Rough figures, taken from calculations and perturbed at random.

In this work, the diffusion barrier in the (1 0 0) plane (upper limit) for vacancy-mediated Sc diffusion on the Al sublattice in θ-Al2O3 (C2/m, no. 12, -3 charge state) at the approximate r2SCAN level is about 2.63 eV.
In approximate HSE06, the interfacial segregation energy relative to bulk Si0.5Ge0.5 associated with Be in place of Ge or Si at the interface of Si0.5Ge0.5 on Ge(001) (1.55×10¹⁴ per cm²) (remark: the alloy is an ordered stand-in) is -0.48 eV.
In this work, the change in n-type Schottky barrier height for the As-doped a-Ti0.50Si0.50/Si contact (sample 14, dopant on Si site 4 in plane 4, with 4 Si neighbors) at the approximate r2SCAN (VASP, relaxed) level is -0.6 eV.
The approximate r2SCAN value of the (−2/0) CTL above the VBM for the La-La pair (La_Hf–La_Zr) in ZrHfO4 (Pc, no. 7, modeled as an ordered alloy) is about 0.46 eV.
Within the approximate r2SCAN approximation, the interfacial segregation energy relative to bulk GaN for interfacial N-site S in the AlN/GaN(0001) heterostructure (2.85×10¹⁴ atoms/cm²) takes the value about 0.01 eV.
For the W_sep for PbZrO3 (011) [Pbam]/ScAlN2 (100) [Pmc21] [wurtzite (11-20)], the approximate r2SCAN+rVV10 value is 1.8 J/m2.
The value we adopt for the approximate r2SCAN energy of the highest-lying transition state in which the impurity atom moves of vacancy-mediated S diffusion on the O sublattice in bixbyite Y2O3 (Ia-3, no. 206, neutral) (remark: At the highest saddle the closed shell isn't the lowest electronic state) is 2.20 eV.
The approximate HSE06 ΔEm for 3D migration for Cl migration by the vacancy mechanism in MgO (Fm-3m, rock-salt, on O's site, paired with a vacancy of O, charge +1) (remark: At the highest saddle the closed shell isn't the lowest electronic state) is 4.83 eV.
For Na_i migration in α-quartz SiO2 (P3221, no. 154, +1 charge state), the approximate HSE06 energy barrier for migration along [0 0 1] is about 0.01 eV.
Q: What is the approximate PBE0 E_bind for Y_Al^{0} + v_Al^{0} ⇌ (Y_Al–v_Al)^{0} (energy cost of separating the pair) for the Y-vacancy pair (Y_Al–v_Al) in wurtzite AlN (P63mc, no. 186) (remark: Y_Al–v_Al can rearrange into a lower defect; v_Al can rearrange into a lower defect)? A: about 0.16 eV.
Our approximate HSE06 estimate of the Em in the (0 0 1) plane for B_i migration in rhombohedral AlLaO3 (R-3c, no. 167, +3 charge state) is 1.44 eV.
The short answer is that the approximate r2SCAN solute-vacancy binding energy (positive when binding is favorable) for vacancy-mediated Si diffusion on the Ag sublattice in fcc Ag (Fm-3m, no. 225) is about 0.08 eV.
Approximate HSE06 puts the E_bind for neutral pair from neutral constituents (energy cost of separating the pair) for the Si-Zn pair (Si_Al–Zn_Al) in 2H-AlN at about 5.04 eV.
This section concerns the Al-vacancy pair (Al_Zn–v_Se) in zinc-blende ZnSe, whose metastable (+2/+3) CTL below the CBM in approximate HSE06 is about 1.81 eV.
If approximate r2SCAN is used for a film of largely disordered RuSr on amorphous ZrO2, with 2 interfacial O atoms per nm² (remark: a learned potential made the glass), the resulting W_sep (unrelaxed) is 3.5 J/m2.
Entry for the Si-vacancy pair (Si_B–v_B) in zinc-blende BAs: approximate HSE06 (−2/−1) CTL above the VBM = 1.4 eV.
In the case of Ag migration by the vacancy mechanism in Ni (Fm-3m, fcc, on Ni's site, paired with a vacancy of Ni), the vacancy formation energy (VFE) from approximate r2SCAN is 1.24 eV.
